# Output of a DFT surrogate for materials that may not exist (not first-principles results)

Sc4HfN5 in Immm by ML-r2SCAN → ε″ (interband, 1.5 eV) 0.571